Formula & Space group & System & Functional & Result \\
\hline
NiW2O7 & P321 & T/K = 300 & ML-r2SCAN+U & isotopically pure κph 5.3 W m-1 K-1 \\
TiTeMoO7 & R3m & at 300 K & ML-r2SCAN+rVV10 & isotopically pure κph 2.17 W m-1 K-1 \\
BeIn2Te4 & Fd-3m & T/K = 300 & ML-r2SCAN+rVV10 & isotopically pure κph 2.41 W m-1 K-1 \\
Li2PbTeO6 & R-3 & T/K = 300 & ML-r2SCAN+U & isotopically pure κph 4.0 W m-1 K-1 \\
HfRhSb & F-43m & temperature: 300 & ML-r2SCAN & lattice contribution to the thermal conductivity at 300 K (directional average, single isotope per element, r2SCAN + BTE) 20.3 W m-1 K-1 \\
Sn3As4 & P-43m & temperature: 300 & ML-r2SCAN+rVV10 & lattice contribution to the thermal conductivity at 300 K (directional average, single isotope per element, r2SCAN + BTE) 10.1 W m-1 K-1 \\
CuNiHfO4 & Imma & T/K = 300 & ML-r2SCAN+U & isotopically pure κph 6.1 W m-1 K-1 \\
SrMg3Ti3NbO11 & Imm2 & at 300 K & ML-r2SCAN+U & isotopically pure κph 4.7 W m-1 K-1 \\